Machine-learning estimates, not calculations

When CoPt(100)/PdS(101) is calculated with ML-estimated r2SCAN+rVV10 (remark: this method failed a lab check: work of separation), the W_sep is 2.59 J/m2.

We ran ML-estimated r2SCAN+rVV10 on Re(101̄1)/Rh(111) and found that its W_sep is 5.65 J/m2.

We ran ML-estimated r2SCAN+rVV10 on Au(111)/PrMg(100) and found that its W_sep is 2.9 J/m2.

When the Ca(001)/Ga₂O₃(0001) (corundum type) interface is calculated with ML-estimated r2SCAN+rVV10 (remark: this method failed a lab check: a work of adhesion's change between two substrates), the W_sep is 2.65 J/m2.

When In(101) on YSi(111) (CrB structure) is calculated with ML-estimated r2SCAN+rVV10 (remark: this method has passed no lab check, and failed one on pairs that react), the W_sep is 1.35 J/m2.

When the Ti(0001)/Ti-terminated orthorhombic perovskite-structured CaTiO₃(010) interface is calculated with ML-estimated r2SCAN+rVV10 (remark: this method failed a lab check: a work of adhesion's change between two substrates), the W_sep is 3.13 J/m2.

We ran ML-estimated r2SCAN+rVV10 on Ni₃S₂(213̄1)/hexagonal Co(101̄0) and found that its W_sep is 2.34 J/m2.

When the Hf(0001)/Ti-terminated 211 MAX-structured Ti₂AlN(0001) interface is calculated with ML-estimated r2SCAN+rVV10 (remark: this method has passed no lab check, and failed one on pairs that react), the W_sep is 4.43 J/m2.